Surrogate-model predictions

wurtzite AlN, substitutional Fe on the Al site directly beside La occupying one Al site | ML-predicted HSE06 | pair binding energy at total charge -1: 0.22 eV